Note: every value here is a machine-learned estimate of the named method's result; none was calculated or measured. Some random noise has been added.

Next is ZnGa$_2$O$_4$(001) covered first with 2.9 atoms of chlorine per square nanometre and then with Ir(111) (remark: this method failed a lab check: a work of adhesion's change between two substrates), where surrogate r²SCAN+rVV10 puts the relaxed work of separation (impurity left on the energetically preferred surface) at 0.5 J/m2.
The surrogate r²SCAN data give the relaxed separation work for the Ir(001)/Li$_2$SiO$_3$(100) junction incorporating a sheet density of 6.0e14 nitrogen atoms per cm² (remark: not checked against measurements) as about 0.2 J/m2.
For the binding energy (positive if they attract) (between neutral defects) of the barium–beryllium complex (Ba_Ge–Be_Ge) in zinc-blende SiGe (alloy in an ordered configuration), surrogate HSE06 yields about 1.01 eV.
Q: What is the surrogate r²SCAN+rVV10 work of adhesion (energy per area to part the interface into relaxed surfaces, leaving the impurity where the energy is lower) for a film of Zr(0001) on Sc$_2$O$_3$(110) with 1/4 ML of boron at the interface (remark: this method failed a lab check: a work of adhesion's change between two substrates)? A: 2.2 J/m2.
In the surrogate HSE06 description of Bi on N's site next to interstitial Li in wurtzite AlN (P63mc), the complex binding energy (energy cost of separating the pair) for neutral pair from neutral constituents is -0.2 eV.
At the surrogate HSE06 level, the binding energy (positive if they attract) (between neutral defects) for F on Si's site next to Hf on Si's site in diamond cubic Si (Fd-3m) is 3.0 eV.
